Surrogate-model predictions

Mn on the Hf sublattice immediately neighbouring F on the O sublattice in monoclinic HfO2 was studied in estimated HSE06 (remark: shallow levels aren't counted), where its ε(+1/0) above the valence band maximum equals 1.55 eV. Within surrogate HSE06, Ti replacing a Si atom beside In on the C site in 4H-SiC (remark: shallow levels aren't counted) is found to have an energy of the +2/+1 transition above the valence band top of 0.35 eV. Within ML-HSE06, the first-neighbour pair formed by C at a site normally held by Al and Al occupying one O site in α-Al2O3 (remark: shallow levels aren't counted) is found to have a (+2/0) level measured from the valence band maximum of 4.07 eV. Within ML-predicted HSE06, an extra O atom between lattice sites and substitutional Zn on the Al site side by side in wurtzite AlN is found to have an equilibrium binding energy at the valence band's top of 0.54 eV.